| Formula | Symmetry | Method | Result |
|---|---|---|---|
| CaSbF6 | R-3, #148 | ML-r²SCAN | effective mass of a hole (m*h) 10.5 m_e |
| Ba2Pd3O8 | R-3m, #166 | ML-r²SCAN | effective mass of a hole (m*h) 2.51 m_e |
| BaCs2Pa2Se7 | P31m | ML-r2SCAN+rVV10 | effective mass of a hole (m*h) 1.18 m_e |
| Cs2K2Li4GePdO8 | P-1 | ML-r²SCAN | effective mass of a hole (m*h) 11.2 m_e |
| CaRb2NiF6 | Pmmn | ML-r2SCAN+U | effective mass of a hole (m*h) 26.1 m_e |
| C10H22MgO2 | C2/c | ML-r2SCAN+rVV10, without spin-orbit coupling, averaged at 300 K, over all directions | ⟨mh*⟩ 9.5 m_e |
| KScCl2F2 | P4/mmm, #123 | ML-r²SCAN | effective mass of a hole (m*h) 1.77 m_e |
| LuTl(TiO3)2 | C2/c, #15 | ML-r²SCAN | effective mass of a hole (m*h) 3.12 m_e |
| Ba4SnI4 | C2/m | ML-r2SCAN+rVV10 | effective mass of a hole (m*h) 1.15 m_e |
| SrTcBr6 | R-3m, #166 | ML-r²SCAN | effective mass of a hole (m*h) 1.98 m_e |
| TlCu2MoCl8 | P-1 | ML-r2SCAN+U+rVV10 | effective mass of a hole (m*h) 4.5 m_e |
| SrGaSe2 | P1, #1 | ML-r2SCAN+rVV10 | effective mass of a hole (m*h) 1.02 m_e |
| calcium metaniobate (CaNb2O6) | Pc, #7 | ML-r²SCAN | effective mass of a hole (m*h) 5.1 m_e |
| ordered In0.5Al0.5CrO3 | R3, #146 | ML-r2SCAN+U+rVV10 | effective mass of a hole (m*h) 4.8 m_e |
| Ga2TaO5 | I4/m, #87 | ML-r²SCAN | effective mass of a hole (m*h) 2.36 m_e |
| La5AgTe8 | I-4, #82 | ML-r2SCAN+rVV10 | effective mass of a hole (m*h) 0.73 m_e |
| Hf5O2S8 | R3m, #160 | ML-r2SCAN+rVV10 | effective mass of a hole (m*h) 1.35 m_e |
| Sr4PbZrO8 | Cmmm, #65 | ML-r2SCAN+U | effective mass of a hole (m*h) 2.47 m_e |
| K6BaBr8 | Fm-3m, #225 | ML-r2SCAN+rVV10 | effective mass of a hole (m*h) 6.0 m_e |
| RbCdO(PO4) | P3 | ML-r2SCAN+U | effective mass of a hole (m*h) 11.2 m_e |
| ordered K0.5Na0.5TaO3 | P-1, #2 | ML-r²SCAN | effective mass of a hole (m*h) 5.7 m_e |
| CuTi(AsO4)2 | P2_1/m, #11 | ML-r²SCAN | effective mass of a hole (m*h) 9.7 m_e |
| SmAc15O24 | C2 | ML-r²SCAN | effective mass of a hole (m*h) 4.5 m_e |
| Ba3Sm2YRu2O12 | P6_3/mmc, #194 | ML-r2SCAN+U | effective mass of a hole (m*h) 7.3 m_e |